1. HfO$_{2}$-TiO$_{2}$-Al$_{2}$O$_{3}$ glass (molar ratio 67.4:29:3.6): ML-r²SCAN (remark: a learned potential made the glass) static dielectric constant 20.7
2. Ta$_{2}$O$_{5}$-Al$_{2}$O$_{3}$-SiO$_{2}$-TiO$_{2}$ glass (molar ratio 57.3:13.7:20.5:8.5): ML-r²SCAN (remark: a learned potential made the glass) static dielectric constant 13.8
3. amorphous Si67Ba19La14 oxide: ML-r²SCAN (remark: a learned potential made the glass) static dielectric constant 8.8
4. HfO$_{2}$-La$_{2}$O$_{3}$-TiO$_{2}$-Ta$_{2}$O$_{5}$ glass (molar ratio 36.6:17:32.7:13.7): ML-r²SCAN (remark: a learned potential made the glass) static dielectric constant 22.2
5. Si$_{0.19}$H$_{0.81}$ glass (2.019 g/cc): ML-r²SCAN (remark: a learned potential made the glass) static dielectric constant 6.83
6. HfO$_{2}$-La$_{2}$O$_{3}$-SiO$_{2}$ glass (molar ratio 80.6:7.5:11.8): ML-r²SCAN (remark: a learned potential made the glass) static dielectric constant 18.0
7. HfO$_{2}$-doped Al$_{2}$O$_{3}$ glass (18.2 mol% HfO$_{2}$): ML-r²SCAN (remark: a learned potential made the glass) static dielectric constant 9.6
8. amorphous Bi55Al45 oxide: ML-r²SCAN (remark: a learned potential made the glass) static dielectric constant 17.7
9. Al$_{0.48}$Hf$_{0.33}$Si$_{0.19}$O$_{1.26}$N$_{0.33}$ glass: ML-r²SCAN (remark: a learned potential made the glass) static dielectric constant 11.9
10. Se$_{57}$Ba$_{32}$Te$_{11}$ glass: ML-r²SCAN (remark: a learned potential made the glass) static dielectric constant 17.4
11. Al$_{2}$O$_{3}$-SiO$_{2}$-B$_{2}$O$_{3}$-SrO glass (molar ratio 44.1:33.1:13.4:9.4): ML-r²SCAN (remark: a learned potential made the glass) static dielectric constant 6.63
12. amorphous In81Ti13Al6 oxide: ML-r²SCAN (remark: a learned potential made the glass) static dielectric constant 17.3
13. Ni$_{55}$C$_{29}$Ge$_{11}$O$_{5}$ glass (1.895 g/cc): ML-r²SCAN (remark: a learned potential made the glass) static dielectric constant 14.3
14. La$_{0.57}$Zr$_{0.43}$O$_{1.04}$N$_{0.45}$ glass: ML-r²SCAN (remark: a learned potential made the glass) static dielectric constant 26.8
15. Nb$_{2}$O$_{5}$-doped La$_{2}$O$_{3}$ glass (16 mol% Nb$_{2}$O$_{5}$): ML-r²SCAN (remark: a learned potential made the glass) static dielectric constant 26.1
16. HfO$_{2}$-ZrO$_{2}$-ZnO-Al$_{2}$O$_{3}$ glass (molar ratio 61.5:19.5:16.4:2.6): ML-r²SCAN (remark: a learned potential made the glass) static dielectric constant 19.3